a-Al₀.₅Sc₀.₅S₀.₉₁N₀.₃₉ on an indium arsenide substrate was studied in ML-r2SCAN with hybrid band edges (remark: a learned potential made the glass; this method failed a lab check), where its conduction-edge offset (insulator relative to the semiconductor) equals 2.54 eV.